Machine-learning estimates, not calculations

At the ML-predicted r²SCAN+rVV10 level, tetragonal CrO$_{2}$(110) deposited on trigonal CaMg$_{2}$N$_{2}$(10-11) (remark: this method failed a lab check: work of separation) shows a work of separation W$_{sep}$ of 1.55 J/m^2. According to ML-predicted r²SCAN+rVV10, cubic ZnS(110) deposited on rhombohedral Cs$_{2}$O(10-14) has a work of separation W$_{sep}$ of 0.38 J/m^2. At the ML-predicted r²SCAN+rVV10 level, Fm-3m Cu(100) on Imma BaAg2(011) shows a work of separation W$_{sep}$ of 1.88 J/m^2. At the ML-predicted r²SCAN+rVV10 level, orthorhombic Cu$_{3}$Ge(001) deposited on hexagonal PtSb(10-10) shows a work of separation W$_{sep}$ of 1.37 J/m^2.